Estimates, from a fitted model

ML-estimated dielectric constant
lanthanum yttrium oxide La1.24Y0.76O3 = 19.2
Ba2DyNb0.96Ta0.04Ce0.018O6.04 = 40.7
La1.5Ti0.5N0.66O2.28 = 57
Nb0.18AgSb0.82O3 = 22.9
copper palladium fluoride CuPd2F6 = 5.5
Li3Bi2Cl9 = 14.5
SiAg3AsO5 = 9.3
SrPd(SeO3)2 = 7.3